These calculated values have been blurred a little, so none is exact

According to approximate HSE06, Ca on Hf's site next to Si on Hf's site in baddeleyite-type HfO2 (remark: the host may rearrange around Ca_Hf–Si_Hf(0); the host may rearrange around Ca_Hf(0)) has a E_B (neutral) of 1.85 eV.